# Estimates from a network trained on simulations for possibly hypothetical materials (not simulated directly)

ZnO(0001̄) contacted by ScGa₂ by ML-r2SCAN meta-GGA => interfacial energy -2.88 J m-2
BAs(001) contacted by TiRh₃ by ML-r2SCAN meta-GGA => interfacial energy 0.71 J m-2
diamond(001) contacted by ScH₂ by ML-r2SCAN meta-GGA => interfacial energy 2.96 J m-2
H-terminated diamond(111) contacted by NbIr by ML-r2SCAN meta-GGA => interfacial energy 1.46 J m-2
diamond(001) contacted by PdBi₂ by ML-r2SCAN meta-GGA => interfacial energy 4.63 J m-2
Y5Sn3 on ZnTe(110) by ML-r2SCAN meta-GGA => interfacial energy -0.74 J m-2
Ga₂AsP(110) contacted by TaSn₂ by ML-r2SCAN meta-GGA => interfacial energy 0.92 J m-2
MgLa on SiGe(001) by ML-r2SCAN meta-GGA => interfacial energy -1.24 J m-2
CdZnTe₂(110) contacted by Yb by ML-r2SCAN meta-GGA => interfacial energy -3.13 J m-2
Ga₂AsSb(110) contacted by LaPd₅ by ML-r2SCAN meta-GGA => interfacial energy -0.36 J m-2
F-terminated diamond(110) contacted by TiC by ML-r2SCAN meta-GGA => interfacial energy -3.79 J m-2
GaP(001) contacted by NbC by ML-r2SCAN meta-GGA => interfacial energy 0.67 J m-2
H-terminated diamond(001) contacted by MoB by ML-r2SCAN meta-GGA => interfacial energy 3.20 J m-2
BeTe(110) contacted by PdGe by ML-r2SCAN meta-GGA => interfacial energy 1.05 J m-2
GaAs(001) contacted by Ni by ML-r2SCAN meta-GGA => interfacial energy 0.93 J m-2
β-Ga₂O₃(100) contacted by YRh₅ by ML-r2SCAN meta-GGA => interfacial energy -0.57 J m-2
O-terminated diamond(001) contacted by ScAl₃ by ML-r2SCAN meta-GGA => interfacial energy -4.58 J m-2
Sc on CdS(000-1) by ML-r2SCAN meta-GGA => interfacial energy -3.73 J m-2
Er on AlGaN2(10-10) by ML-r2SCAN meta-GGA => interfacial energy -2.57 J m-2
Si(001) contacted by VRh, with Ga segregation by ML-r2SCAN meta-GGA => interfacial energy -0.18 J m-2
Be4B on BeTe(110) by ML-r2SCAN meta-GGA => interfacial energy 1.46 J m-2
β-Ga₂O₃(001) contacted by AuIn₂ by ML-r2SCAN meta-GGA => interfacial energy 1.27 J m-2
ZnO(0001) contacted by AuZn by ML-r2SCAN meta-GGA => interfacial energy 0.76 J m-2
GaAs(110) contacted by TaSn₂ by ML-r2SCAN meta-GGA => interfacial energy 0.89 J m-2